monoclinic HfTe<sub>3</sub>(101)/tetragonal Bi<sub>2</sub>OS<sub>2</sub>(001) Schottky contact by ML-r2SCAN+rVV10 with HSE06 band edges (remark: this method failed a lab check) => barrier height Φ<sub>Bn</sub> 0.1 eV